Neural-network predictions for materials that may not exist

Task: estimate the ML-r2SCAN result for Na dissolved in Ag at 450 K.
Answer: segregation free energy at grain boundaries (ΔF$_{seg}$) -0.3 eV

Task: estimate the ML-r2SCAN result for P dissolved in Al at 550 K.
Answer: segregation free energy at grain boundaries (ΔF$_{seg}$) -0.6 eV

Q: What does ML-r2SCAN give for Mo in Ru at 450 K?
A: The segregation free energy at grain boundaries (ΔF$_{seg}$) is -0.2 eV.

Q: What does ML-r2SCAN give for Ge dissolved in Cu at 900 K?
A: The segregation free energy at grain boundaries (ΔF$_{seg}$) is -0.4 eV.

Q: What does ML-r2SCAN give for O dissolved in Au at 600 K?
A: The segregation free energy at grain boundaries (ΔF$_{seg}$) is -0.4 eV.

Q: What does ML-r2SCAN give for Mn dissolved in Cu at 850 K?
A: The segregation free energy at grain boundaries (ΔF$_{seg}$) is -0.2 eV.

Q: What does ML-r2SCAN give for Te dissolved in Pt at 650 K?
A: The segregation free energy at grain boundaries (ΔF$_{seg}$) is -0.7 eV.